ordered Cs0.5K0.5NO3 (C2/c, #15) | ML-r²SCAN + SOC | coefficient α of the SOC-induced valence-band spin splitting 0.0000 eV Å
Ag2Al16Ge2H13N11 (P1, #1) | ML-r²SCAN + SOC | coefficient α of the SOC-induced valence-band spin splitting 0.1071 eV Å
CsKMnP (Cmc21, #36) | ML-r²SCAN + SOC | coefficient α of the SOC-induced valence-band spin splitting 0.0888 eV Å
HfRaSe3 (Pnma, #62) | ML-r²SCAN + SOC | coefficient α of the SOC-induced valence-band spin splitting 0.0000 eV Å
Cd2S3V (C2/m, #12) | ML-r²SCAN + SOC | coefficient α of the SOC-induced valence-band spin splitting 0.0000 eV Å
KSb(SO4)2 (C2/m) | ML-r²SCAN + SOC | coefficient α of the SOC-induced valence-band spin splitting 0.0000 eV Å
CsCuF3 (C2221, #20) | ML-r²SCAN + SOC | coefficient α of the SOC-induced valence-band spin splitting 0.0528 eV Å
C16H12BrPO2 (P-1) | ML-r²SCAN + SOC | coefficient α of the SOC-induced valence-band spin splitting 0.0000 eV Å
Mg3O9Sc4 (R-3, #148) | ML-r²SCAN + SOC | coefficient α of the SOC-induced valence-band spin splitting 0.0000 eV Å
GeHgPdS4Sn (P21, #4) | ML-r²SCAN + SOC | coefficient α of the SOC-induced valence-band spin splitting 0.1582 eV Å
HfMgNa2Te4 (P2/m, #10) | ML-r²SCAN + SOC | coefficient α of the SOC-induced valence-band spin splitting 0.0000 eV Å
As2LaS6Y (P-1, #2) | ML-r²SCAN + SOC | coefficient α of the SOC-induced valence-band spin splitting 0.0000 eV Å
InSb3Os2Se6 (P21) | ML-r²SCAN + SOC | coefficient α of the SOC-induced valence-band spin splitting 0.3339 eV Å
Rh2S6SiZn (Imm2, #44) | ML-r²SCAN + SOC | coefficient α of the SOC-induced valence-band spin splitting 0.1000 eV Å
Si4H6F4Li2N2O11Se4 (P-1) | ML-r²SCAN + SOC | coefficient α of the SOC-induced valence-band spin splitting 0.0000 eV Å
Cu5Li3O4 (P21/c, #14) | ML-r²SCAN + SOC | coefficient α of the SOC-induced valence-band spin splitting 0.0000 eV Å